Surrogate-model predictions

In (101) bonded to Sc-terminated ScB2 (0001) (aluminium diboride type) | ML-predicted r2SCAN+rVV10 (remark: this method has passed no lab check, and failed one on pairs that react) | work of separation (WoS) 2.34 J m⁻²
CoPt (001) [P4/mmm] covered by CoSi2 (110) [Fm-3m] | ML-predicted r2SCAN+rVV10 | work of interfacial separation 4.26 J m⁻²
P6/mmm ZrB2(0001) on F-43m GaN(111)A | ML-predicted r2SCAN+rVV10 (remark: this method failed a lab check: work of separation) | work of interfacial separation 5.38 J m⁻²
PdSi (111) [Pnma] covered by Pm (0001) [P63/mmc] | ML-predicted r2SCAN+rVV10 | work of interfacial separation 3.3 J m⁻²
Pm-3n Mo3Si(100) on P6/mmm YSi2(11-20) | ML-predicted r2SCAN+rVV10 | work of interfacial separation 3.38 J m⁻²
ThP (100) [Fm-3m] covered by NdCd (110) [Pm-3m] | ML-predicted r2SCAN+rVV10 | work of interfacial separation 1.53 J m⁻²
Os (0001) [P63/mmc] covered by MoO2 (001) [P42/mnm] | ML-predicted r2SCAN+rVV10 | work of interfacial separation 2.26 J m⁻²
CaZn2As2 (10-11) [P-3m1] covered by SiTe2 (0001) [P-3m1] | ML-predicted r2SCAN+rVV10 (remark: this method failed a lab check: work of separation) | work of interfacial separation 0.44 J m⁻²
NiB (110) [Cmcm] covered by InTe (111) [Fm-3m] | ML-predicted r2SCAN+rVV10 | work of interfacial separation 1.68 J m⁻²
Pm-3m HfIr3(110) on P-3m1 Er2O2Se(01-11) | ML-predicted r2SCAN+rVV10 (remark: this method failed a lab check: work of separation) | work of interfacial separation 1.92 J m⁻²
Cu3Au(111) on CeO2(111) (fluorite structure) | ML-predicted r2SCAN+rVV10 (remark: this method failed a lab check: a work of adhesion's change between two substrates) | work of separation (WoS) 1.05 J m⁻²
Fm-3m Ag(111) on Immm Li2PdO2(011) | ML-predicted r2SCAN+rVV10 (remark: this method failed a lab check: work of separation) | work of interfacial separation 0.84 J m⁻²
SrAu2O4 (112) [I41/a] covered by YBO3 (100) [Cmcm] | ML-predicted r2SCAN+rVV10 | work of interfacial separation 1.69 J m⁻²
WB (001) [I41/amd] covered by BaAg2 (011) [Imma] | ML-predicted r2SCAN+rVV10 | work of interfacial separation 1.84 J m⁻²
Pm-3m TiTc(100) on P63/mmc Sc2O2S(0001) | ML-predicted r2SCAN+rVV10 (remark: this method failed a lab check: work of separation) | work of interfacial separation 1.9 J m⁻²
ZnSe2 (100) [Pa-3] covered by PtGeSe (100) [Pca21] | ML-predicted r2SCAN+rVV10 | work of interfacial separation 0.94 J m⁻²
BiO2 (100) [C2/c] covered by CoSi2 (110) [Fm-3m] | ML-predicted r2SCAN+rVV10 (remark: this method failed a lab check: work of separation) | work of interfacial separation 1.25 J m⁻²
BaSnF6 (10-10) [R-3] covered by Ta2Se (001) [P4/nmm] | ML-predicted r2SCAN+rVV10 (remark: this method failed a lab check: work of separation) | work of interfacial separation 0.34 J m⁻²
Mo3Ge (110) [Pm-3n] covered by Li (110) [Im-3m] | ML-predicted r2SCAN+rVV10 | work of interfacial separation 2.51 J m⁻²
Au (001) bonded to TaSi2 (0001) (C40 type) | ML-predicted r2SCAN+rVV10 (remark: this method has passed no lab check, and failed one on pairs that react) | work of separation (WoS) 2.96 J m⁻²
Pm-3m SrTiO3(100) on P21/c Pb2O3(10-1) | ML-predicted r2SCAN+rVV10 | work of interfacial separation 1.11 J m⁻²
K (110) bonded to AlN (10−10) (wurtzite type) | ML-predicted r2SCAN+rVV10 (remark: this method failed its lab check) | work of separation (WoS) 0.83 J m⁻²
CdF2 (111) [Fm-3m] covered by ZrRh3 (100) [Pm-3m] | ML-predicted r2SCAN+rVV10 (remark: this method failed a lab check: work of separation) | work of interfacial separation 1.61 J m⁻²
ZnS (0001)A [P63mc] covered by HfSi (001) [Pnma] | ML-predicted r2SCAN+rVV10 (remark: this method failed a lab check: work of separation) | work of interfacial separation 1.44 J m⁻²
R-3c NdAlO3(10-11) on Fm-3m NaI(100) | ML-predicted r2SCAN+rVV10 | work of interfacial separation 0.42 J m⁻²
Bi2O3 (10-1) [P21/c] covered by Ge4As2Te7 (0001) [R-3m] | ML-predicted r2SCAN+rVV10 | work of interfacial separation 0.22 J m⁻²
I4/mcm Hf2Si(211) on R-3m TlBiS2(0001) | ML-predicted r2SCAN+rVV10 (remark: this method failed a lab check: work of separation) | work of interfacial separation 0.72 J m⁻²
P42/nmc HgI2(001) on Fm-3m ZrO2(111) | ML-predicted r2SCAN+rVV10 | work of interfacial separation 0.26 J m⁻²
Sr3BiN (110) [Pm-3m] covered by Sc4C3 (110) [I-43d] | ML-predicted r2SCAN+rVV10 | work of interfacial separation 2.06 J m⁻²
RuTe2 (111) [Pa-3] covered by YMg (111) [Pm-3m] | ML-predicted r2SCAN+rVV10 (remark: this method failed a lab check: work of separation) | work of interfacial separation 3.37 J m⁻²
K2PtS2 (011) [Immm] covered by Ru (10-10) [P63/mmc] | ML-predicted r2SCAN+rVV10 (remark: this method failed a lab check: work of separation) | work of interfacial separation 1.2 J m⁻²
SrMg2N2 (10-11) [P-3m1] covered by Ti (10-10) [P63/mmc] | ML-predicted r2SCAN+rVV10 (remark: this method failed a lab check: work of separation) | work of interfacial separation 2.39 J m⁻²